However they are worded, all statements below give machine-learned estimates of the named method's results, not calculations or measurements. Some random noise has been added.

With ML-DFT (r2SCAN), the segregation energy (minimum dopant energy over interface sites minus its energy within the semiconductor) for the Sn/Si(001) heterointerface hosting a single antimony atom replacing Si (remark: an idealized interface) is -1.0 eV.
Next is an interstitial zinc atom at the boundary between SiGe(110) and a film of TaMoN (relaxed from COD 1525430) (remark: an idealized interface), where ML-DFT (r2SCAN) puts the segregation energy (negative when the best interface site is more stable than a site inside the semiconductor) at -1.9 eV.
The ML-DFT (r2SCAN) prediction for the interfacial segregation energy of one bismuth atom in place of a host Si atom at the plane of contact between Al (fcc) and Si(111) (remark: an idealized interface) is about -0.87 eV.
The value we adopt for the ML-DFT (r2SCAN) energy of segregation (dopant at the optimal interface site minus dopant in the semiconductor) of hydrogen at an interstitial site at the interface between NiGe and Si(001) (remark: an idealized interface) is -0.8 eV.
Applied to In on Zn's site next to Mo on Zn's site in wurtzite ZnO (P63mc), ML-hybrid DFT (HSE06) gives the pairing energy (positive means attraction) for neutral pair from neutral constituents as about 0.4 eV.
As for substitutional lanthanum adjacent to substitutional lithium (LaSi–LiSi) in diamond cubic Si, the association energy (energy released on pairing) for neutral defects with ML-hybrid DFT (HSE06) comes out at about 3.26 eV.
Using ML-hybrid DFT (HSE06), we find that the binding energy of the added interstitial for interstitial palladium bound to the vacancy-centred Ge2V cluster in silicon (Si) (remark: all defects neutral) is about 3.56 eV.
Method: ML-DFT (r2SCAN); property: segregation energy (final minus initial energy as the dopant leaves the semiconductor interior for the best interface site); structure: one beryllium atom in place of a host Si atom placed at the HfN-on-SiGe(110) interface (remark: an idealized interface); value: -0.19 eV.
For the Mn_i–Te_O center in cuprite Cu2O, the binding energy (positive if they attract) (between neutral defects) at the ML-hybrid DFT (HSE06) level of theory is 0.3 eV.
The predicted interfacial work of separation (both surfaces relaxed, impurity retained by the one that binds it more strongly) for a film of Rh(001) on Sc2O3(110) with sulfur at a coverage of 0.56 ML at the interface (remark: not checked against measurements), using ML-DFT (r2SCAN), is 0.2 J/m2.
Result for Cu(111) on La2SiO5(100) with 2.9 boron atoms per square nanometre between them (remark: not checked against measurements), ML-DFT (r2SCAN) level, work of adhesion (energy per area to part the interface into relaxed surfaces, leaving the impurity where the energy is lower): 1.0 J/m2.
Note that the ML-hybrid DFT (HSE06) binding energy for neutral pair from neutral constituents (energy released on pairing) for a substitutional Ni impurity neighboring the Li interstitial in germanium is 1.4 eV.
The relaxed work of separation (impurity left on the energetically preferred surface) for the Ni(001)/corundum-structured Al2O3(11-20) boundary decorated with phosphorus at a coverage of 0.67 ML (remark: this method failed a lab check: a work of adhesion's change between two substrates), according to ML-r2SCAN+rVV10, is 0.6 J/m2.
Evaluating the dopant segregation energy (best interface site relative to the semiconductor interior, negative if the interface is preferred) for an interstitial hafnium atom at the interface that Si(110) forms with HfGe (remark: an idealized interface) with ML-DFT (r2SCAN) gives about -3.6 eV.
Our ML-DFT (r2SCAN) estimate of the interfacial dopant segregation energy for the Zn_Si substitutional defect at the interface between VIr and Si(001) (remark: an idealized interface) is -1.8 eV.
For reference, the ML-hybrid DFT (HSE06) association energy (neutral defects, isolated defects minus complex) for the Si–Zr complex (Si_{O}–Zr_{Ti}) in anatase TiO2 is -1.09 eV.
